Estimated by a model fitted to DFT

Crystal	Method	Remark	Interfacial work of separation [J m-2]
P21/c Pd7Se2(10-1) deposited on Cmcm vanadium monoboride (010)	ML-r²SCAN+rVV10	-	4.3
iridium(001) coating on lithium oxide (110) (antifluorite type)	ML-r²SCAN+rVV10	this method failed a lab check: a work of adhesion's change between two substrates	1.72
Im-3m Mo(110) on P-4m2 Si3Ge(210) [diamond structure (310)]	ML-r²SCAN+rVV10	this method failed a lab check: work of separation	3.59
Im-3m lithium(111) deposited on P4/nmm lanthanum copper oxyselenide (101)	ML-r²SCAN+rVV10	this method failed a lab check: work of separation	1.13
P63/mmc Pm(0001) deposited on P6/mmm yttrium diboride (10-11)	ML-r²SCAN+rVV10	-	2.47
Pm-3m FeNi3(100) deposited on I4/mmm Na2HgO2(001)	ML-r²SCAN+rVV10	this method failed a lab check: work of separation	0.44
I4/m Nb5Se4(100) deposited on Pm-3m FeNi3(110)	ML-r²SCAN+rVV10	-	2.48
Pnma NiGe(001) on Cmcm HfSi2(010)	ML-r²SCAN+rVV10	-	3.05
Ccce AuSn4(010) on Pm-3m TiRe(100)	ML-r²SCAN+rVV10	-	2.95
Im-3m tantalum(111) deposited on P63/mcm Nb5N6(0001)	ML-r²SCAN+rVV10	-	4.3
F-43m ZrCoBi(110) deposited on Pnma yttrium fluoride (010)	ML-r²SCAN+rVV10	-	0.76
Cmcm BaPd(010) deposited on Pm-3m cesium chloride (110)	ML-r²SCAN+rVV10	this method failed a lab check: work of separation	0.3
Pm-3m PrCd(110) on Pnma NiGe(001)	ML-r²SCAN+rVV10	-	2.42
Fm-3m ScSb(100) on P42/nmc HfO2(001)	ML-r²SCAN+rVV10	this method failed a lab check: work of separation	0.61
Pm-3n Mo3Ge(110) deposited on R-3m PdCoO2(01-12)	ML-r²SCAN+rVV10	-	3.2
copper(001) coating on TaN-terminated tantalum nitride (11−21) (ε-TaN structure)	ML-r²SCAN+rVV10	this method has passed no lab check, and failed one on pairs that react	2.65
P-3m1 tantalum hemicarbide (0001) deposited on R32 nickel subsulfide (10-11)	ML-r²SCAN+rVV10	-	3.6
Pnma Cr3C(010) on P63mc BeO(10-10)	ML-r²SCAN+rVV10	this method failed a lab check: work of separation	2.68
P63/mmc titanium aluminum carbide 312 (0001) deposited on P63/mmc rhodium monotelluride (10-10)	ML-r²SCAN+rVV10	-	3.47
Cmcm BaPd(010) deposited on R-3m potassium lanthanum sulfide (10-14)	ML-r²SCAN+rVV10	this method failed a lab check: work of separation	0.78
Fm-3m vanadium nitride (100) deposited on Fd-3m TiW(100) [bcc (100)]	ML-r²SCAN+rVV10	-	3.21
Pm-3m Sr3SnO(100) deposited on P4/nmm tungsten trioxide (001)	ML-r²SCAN+rVV10	this method failed a lab check: work of separation	2.9
Cmcm tantalum monoboride (010) deposited on Fm-3m sodium sulfide (110)	ML-r²SCAN+rVV10	this method failed a lab check: work of separation	1.32
rhodium(001) coating on molybdenum monocarbide (10−10) (tungsten carbide type)	ML-r²SCAN+rVV10	this method has passed no lab check, and failed one on pairs that react	5.35
nickel monoaluminide (110) coating on tungsten dioxide (111) (tugarinovite type)	ML-r²SCAN+rVV10	this method has passed no lab check, and failed one on pairs that react	1.96
P-3m1 Co2AlSi2(01-11) on Im-3m Cs(110)	ML-r²SCAN+rVV10	-	0.86
P21/c Pd7Se2(001) deposited on Imm2 Cu2SnTe3(101)	ML-r²SCAN+rVV10	-	1.57
Pm-3m LaZn(100) deposited on R-3m copper aluminum oxide (01-12)	ML-r²SCAN+rVV10	this method failed a lab check: work of separation	1.32
thallium(0001) coating on Al-terminated Ti2AlC(0001) (211 MAX type)	ML-r²SCAN+rVV10	this method has passed no lab check, and failed one on pairs that react	1.14
P4/mmm iron platinum (100) deposited on Pm-3m YMg(111)	ML-r²SCAN+rVV10	-	3.6
AgMg(110) on Re-ended ReB2(0001) (rhenium diboride structure)	ML-r²SCAN+rVV10	this method has passed no lab check, and failed one on pairs that react	3.29
Im-3m Ir3Ge7(100) deposited on P63/mmc SrCuAs(10-10)	ML-r²SCAN+rVV10	this method failed a lab check: work of separation	1.73